Estimates, from a fitted model

For each compound: ML-estimated band gap [eV]; ML-estimated enthalpy of formation from the elements [eV per atom]; ML-estimated optical dielectric constant; ML-estimated highest Γ-point phonon frequency [cm-1]; ML-estimated bulk modulus [GPa]
Ag2 Ga4 In1 S22 Y9: 2.54 -1.7 6.1 410 70
Bi1 Cs1 Te2: 0.54 -0.63 11.7 120 26.2
Cl3 Mn1 O4 Se4: 2.68 -0.8 4.15 730 22.3
AgBiS1.36Se0.64: 0.74 -0.28 14.5 260 57
Cd1 Cu1 Sc1 Se3 (Cmcm, No. 63): 1.39 -1.1 8.6 250 57
scandium sesquiselenide: 1.52 -1.9 8.1 280 56
samarium oxide fluoride: 6.10 -4.2 3.41 470 131
K0.03Li0.97ZnBO3: 3.35 -2.4 2.82 1300 76